Within ML-DFT-r2SCAN, a largely disordered Zr<sub>3</sub>Ti/amorphous ZrO<sub>2</sub> gate stack, with 7 interfacial O atoms per nm² (remark: a learned potential made the glass; this method failed a lab check) is found to have an effective workfunction Φ<sub>eff</sub> of 3.53 eV.
a WSi/amorphous ZrO<sub>2</sub> gate stack, with 2 interfacial O atoms per nm² was studied in ML-DFT-r2SCAN (remark: a learned potential made the glass; this method failed a lab check), where its effective workfunction Φ<sub>eff</sub> equals 4.25 eV.
Within ML-DFT-r2SCAN, a largely disordered LuTi/amorphous HfSiO<sub>4</sub> gate stack, with 2 interfacial O atoms per nm² (remark: a learned potential made the glass; this method failed a lab check) is found to have an effective workfunction Φ<sub>eff</sub> of 3.66 eV.
a PbLu/amorphous Al<sub>2</sub>O<sub>3</sub> gate stack was studied in ML-DFT-r2SCAN (remark: a learned potential made the glass; this method failed a lab check), where its effective workfunction Φ<sub>eff</sub> equals 3.44 eV.
a crystalline Pt<sub>3</sub>Tc/amorphous Al<sub>2</sub>O<sub>3</sub> gate stack, with 7 interfacial O atoms per nm² was studied in ML-DFT-r2SCAN (remark: a learned potential made the glass; this method failed a lab check), where its effective workfunction Φ<sub>eff</sub> equals 6.46 eV.
Within ML-DFT-r2SCAN, a crystalline Zr<sub>3</sub>HfC<sub>4</sub>/amorphous Al<sub>2</sub>O<sub>3</sub> gate stack, with 4.5 interfacial O atoms per nm² (remark: a learned potential made the glass; this method failed a lab check) is found to have an effective workfunction Φ<sub>eff</sub> of 3.68 eV.
Within ML-DFT-r2SCAN, a Bi<sub>3</sub>Fe/amorphous ZrO<sub>2</sub> gate stack, with 2 interfacial O atoms per nm² (remark: a learned potential made the glass; this method failed a lab check) is found to have an effective workfunction Φ<sub>eff</sub> of 4.55 eV.
Within ML-DFT-r2SCAN, a BaOs/amorphous ZrO<sub>2</sub> gate stack, with 4.5 interfacial O atoms per nm² (remark: a learned potential made the glass; this method failed a lab check) is found to have an effective workfunction Φ<sub>eff</sub> of 3.47 eV.
a largely disordered LaMg/amorphous Al<sub>2</sub>O<sub>3</sub> gate stack, with 2 interfacial O atoms per nm² was studied in ML-DFT-r2SCAN (remark: a learned potential made the glass; this method failed a lab check), where its effective workfunction Φ<sub>eff</sub> equals 3.15 eV.
a crystalline OsNbC<sub>2</sub>/amorphous ZrO<sub>2</sub> gate stack was studied in ML-DFT-r2SCAN (remark: a learned potential made the glass; this method failed a lab check), where its effective workfunction Φ<sub>eff</sub> equals 4.22 eV.
a TiV/amorphous HfO<sub>2</sub> gate stack was studied in ML-DFT-r2SCAN (remark: a learned potential made the glass; this method failed a lab check), where its effective workfunction Φ<sub>eff</sub> equals 3.62 eV.
a Ru<sub>3</sub>Sc/amorphous HfO<sub>2</sub> gate stack was studied in ML-DFT-r2SCAN (remark: a learned potential made the glass; this method failed a lab check), where its effective workfunction Φ<sub>eff</sub> equals 3.90 eV.
Within ML-DFT-r2SCAN, a Co<sub>3</sub>Sb/amorphous Al<sub>2</sub>O<sub>3</sub> gate stack (remark: a learned potential made the glass; this method failed a lab check) is found to have an effective workfunction Φ<sub>eff</sub> of 4.54 eV.
a Hf<sub>3</sub>Al/amorphous ZrO<sub>2</sub> gate stack, with 7 interfacial O atoms per nm² was studied in ML-DFT-r2SCAN (remark: a learned potential made the glass; this method failed a lab check), where its effective workfunction Φ<sub>eff</sub> equals 3.59 eV.
Mn3Ta on amorphous HfO2 with 7 O/nm² between them was studied in ML-DFT-r2SCAN (remark: a learned potential made the glass; this method failed a lab check), where its effective workfunction Φ<sub>eff</sub> equals 4.41 eV.
a largely disordered Cd/amorphous HfO<sub>2</sub> gate stack, with 2 interfacial O atoms per nm² was studied in ML-DFT-r2SCAN (remark: a learned potential made the glass; this method failed a lab check), where its effective workfunction Φ<sub>eff</sub> equals 4.69 eV.
a crystalline Ti<sub>3</sub>Mg/amorphous Al<sub>2</sub>O<sub>3</sub> gate stack, with 2 interfacial O atoms per nm² was studied in ML-DFT-r2SCAN (remark: a learned potential made the glass; this method failed a lab check), where its effective workfunction Φ<sub>eff</sub> equals 3.51 eV.
Within ML-DFT-r2SCAN, crystalline WZr on amorphous ZrO2 (remark: a learned potential made the glass; this method failed a lab check) is found to have an effective workfunction Φ<sub>eff</sub> of 3.65 eV.
Within ML-DFT-r2SCAN, an Al/amorphous ZrO<sub>2</sub> gate stack (remark: a learned potential made the glass; this method failed a lab check) is found to have an effective workfunction Φ<sub>eff</sub> of 3.65 eV.
Within ML-DFT-r2SCAN, a crystalline Ru<sub>3</sub>W/amorphous Al<sub>2</sub>O<sub>3</sub> gate stack (remark: a learned potential made the glass; this method failed a lab check) is found to have an effective workfunction Φ<sub>eff</sub> of 4.64 eV.
Within ML-DFT-r2SCAN, Ta3Tc on amorphous ZrO2 (remark: a learned potential made the glass; this method failed a lab check) is found to have an effective workfunction Φ<sub>eff</sub> of 3.96 eV.
an IrMo/amorphous ZrO<sub>2</sub> gate stack was studied in ML-DFT-r2SCAN (remark: a learned potential made the glass; this method failed a lab check), where its effective workfunction Φ<sub>eff</sub> equals 4.33 eV.
a Lu<sub>3</sub>W/amorphous SiO<sub>2</sub> gate stack was studied in ML-DFT-r2SCAN (remark: a learned potential made the glass; this method failed a lab check), where its effective workfunction Φ<sub>eff</sub> equals 3.28 eV.
Be3Ti on amorphous ZrO2 with 4.5 O/nm² between them was studied in ML-DFT-r2SCAN (remark: a learned potential made the glass; this method failed a lab check), where its effective workfunction Φ<sub>eff</sub> equals 3.73 eV.